SbSeI (space group C2/m); ML-r2SCAN+rVV10 (remark: without LO-TO splitting); highest Γ-point phonon frequency: 216 cm-1
Y6As2SiS14 (space group P3); ML-r2SCAN (remark: without LO-TO splitting); highest Γ-point phonon frequency: 533 cm-1
MoTaMgO6 (space group P42nm); ML-r2SCAN+U (remark: without LO-TO splitting); highest Γ-point phonon frequency: 873 cm-1
BaAl4Se7 (space group Pc); ML-r2SCAN+rVV10 (remark: without LO-TO splitting); highest Γ-point phonon frequency: 443 cm-1
ZnAg2GeTe2S2 (space group C2); ML-r2SCAN+rVV10 (remark: without LO-TO splitting); highest Γ-point phonon frequency: 349 cm-1
NdScO3 (space group P63/mmc); ML-B3LYP (remark: without LO-TO splitting); highest Γ-point phonon frequency: 710 cm-1
NaInO2 (space group Pbca); ML-r2SCAN (remark: without LO-TO splitting); highest Γ-point phonon frequency: 595 cm-1
YLiNaF5 (space group P21/c); ML-r2SCAN (remark: without LO-TO splitting); highest Γ-point phonon frequency: 557 cm-1
Ta3Be (space group Fm-3m); ML-r2SCAN (remark: without LO-TO splitting); highest Γ-point phonon frequency: 335 cm-1
K2Co(H2As2O7)2·2H2O (space group P-1); ML-r2SCAN+U (remark: without LO-TO splitting); highest Γ-point phonon frequency: 3506 cm-1
La17GdO24Br6 (space group P2/m); ML-r2SCAN (remark: without LO-TO splitting); highest Γ-point phonon frequency: 570 cm-1
Mg2CaSbAs (space group P3m1); ML-r2SCAN+rVV10 (remark: without LO-TO splitting); highest Γ-point phonon frequency: 272 cm-1